Estimates for ideal, clean interfaces

cubic FeCo(110)/tetragonal CuAlSe$_2$(110) interface
functional: estimated r²SCAN+rVV10
remark: this method failed a lab check: work of separation
work of separation (WoS): 1.7 J/m^2

orthorhombic MoO$_3$(100)/rhombohedral RbSmO$_2$(10-14) interface
functional: estimated r²SCAN+rVV10
work of separation (WoS): 1.1 J/m^2

rhombohedral B$_{13}$C$_2$(01-12)/bcc Nb(110) interface
functional: estimated r²SCAN+rVV10
work of separation (WoS): 5 J/m^2

I4/m Ti5Te4(110) on I-42d CaGeN2(100)
functional: estimated r²SCAN+rVV10
remark: this method failed a lab check: work of separation
work of separation (WoS): 2 J/m^2

A15 Cr$_3$Si(100)/L12 ScRh$_3$(100) interface
functional: estimated r²SCAN+rVV10
work of separation (WoS): 5 J/m^2

C2/m In2Ge2O7(010) on R-3m RbTbSe2(0001)
functional: estimated r²SCAN+rVV10
work of separation (WoS): 0.6 J/m^2

Cmcm ZrSi2(021) on P6/mmm YGa2(0001)
functional: estimated r²SCAN+rVV10
work of separation (WoS): 2.7 J/m^2

orthorhombic BaAg$_2$(011)/tetragonal Mo$_3$B$_2$(100) interface
functional: estimated r²SCAN+rVV10
work of separation (WoS): 2.1 J/m^2

β′-NbRu(101)/cubic Laves phase PrPt$_2$(110) interface
functional: estimated r²SCAN+rVV10
work of separation (WoS): 3.7 J/m^2

P31c Si3N4(10-10) on Pnma SrSnO3(001)
functional: estimated r²SCAN+rVV10
work of separation (WoS): 2.5 J/m^2

C49 ZrSi$_2$(010)/cubic Mg$_3$NF$_3$(100) interface
functional: estimated r²SCAN+rVV10
remark: this method failed a lab check: work of separation
work of separation (WoS): 1.1 J/m^2

hexagonal ScB$_2$(0001)/Pu2C3-type Y$_2$C$_3$(110) interface
functional: estimated r²SCAN+rVV10
work of separation (WoS): 3.8 J/m^2

4H-CdBr$_2$(0001) [4H polytype]/CaFe2O4-type SrY$_2$O$_4$(100) interface
functional: estimated r²SCAN+rVV10
work of separation (WoS): 0.3 J/m^2

Ce(001) on Al-ended Nb2AlC(0001) (211 MAX structure)
functional: estimated r²SCAN+rVV10
remark: this method has passed no lab check, and failed one on pairs that react
interfacial cleavage energy: 2.7 J/m^2

C15 LuIr$_2$(110)/tetragonal ZrS(001) interface
functional: estimated r²SCAN+rVV10
work of separation (WoS): 2.6 J/m^2

Fm-3m Cu(110) on R-3m CsICl2(10-11)
functional: estimated r²SCAN+rVV10
remark: this method failed a lab check: work of separation
work of separation (WoS): 1.6 J/m^2

cubic Nb$_3$Ge(100)/rhombohedral ZnPtF$_6$(01-12) interface
functional: estimated r²SCAN+rVV10
remark: this method failed a lab check: work of separation
work of separation (WoS): 4.7 J/m^2

Cmcm ZrSi2(021) on P4/mmm MnPd(101)
functional: estimated r²SCAN+rVV10
work of separation (WoS): 3.1 J/m^2

cubic Laves phase YPt$_2$(110)/orthorhombic Pd$_3$Te$_2$(010) interface
functional: estimated r²SCAN+rVV10
work of separation (WoS): 2.9 J/m^2

I4/mmm Pr2O2Te(101) on F-43m AlSb(110)
functional: estimated r²SCAN+rVV10
work of separation (WoS): 0.5 J/m^2

Cu(111)/BaO-terminated cubic perovskite-type BaTiO$_3$(001)
functional: estimated r²SCAN+rVV10
remark: this method failed a lab check: a work of adhesion's change between two substrates
interfacial cleavage energy: 0.7 J/m^2

Y(0001)/W-terminated CuAl2-type W$_2$B(001)
functional: estimated r²SCAN+rVV10
remark: this method has passed no lab check, and failed one on pairs that react
interfacial cleavage energy: 3.6 J/m^2

tetragonal MgH$_2$(101)/monoclinic MgMoO$_4$(110) interface
functional: estimated r²SCAN+rVV10
work of separation (WoS): 0.7 J/m^2

hexagonal TaS$_2$(0001)/orthorhombic PdGe(111) interface
functional: estimated r²SCAN+rVV10
work of separation (WoS): 1.1 J/m^2

F-43m SiC(110) on R-3m TlSbTe2(0001)
functional: estimated r²SCAN+rVV10
work of separation (WoS): 0.8 J/m^2

orthorhombic IrSi(101)/fcc Cu(100) interface
functional: estimated r²SCAN+rVV10
work of separation (WoS): 3.2 J/m^2

hexagonal LiPd(10-11)/tetragonal Ti$_2$N(110) interface
functional: estimated r²SCAN+rVV10
work of separation (WoS): 3 J/m^2

cubic HfRu(111)/cubic SrHg(110) interface
functional: estimated r²SCAN+rVV10
work of separation (WoS): 2.4 J/m^2

hexagonal AlN(0001)A/cubic CoO(100) interface
functional: estimated r²SCAN+rVV10
work of separation (WoS): 2 J/m^2

Pnnm CuSe2(010) on Cmce CoGe2(111)
functional: estimated r²SCAN+rVV10
work of separation (WoS): 1 J/m^2

Cmcm CaAg(010) on P4132 Ta3Al2C(100)
functional: estimated r²SCAN+rVV10
work of separation (WoS): 2.3 J/m^2

monoclinic HfSe$_3$(001)/orthorhombic BaPdS$_2$(110) interface
functional: estimated r²SCAN+rVV10
work of separation (WoS): 0.4 J/m^2